Machine-learning estimates, not calculations

Calculations on the nearest-neighbour pair of the Ga_C substitutional defect and a single P atom replacing C in 4H-SiC with ML-HSE06 yield a binding energy with the Fermi level at mid-gap of 0.33 eV.